Ca5IrAu4 (P4/mmm)
functional: ML-DFT-r2SCAN
lowest plasmon frequency: 10.7 eV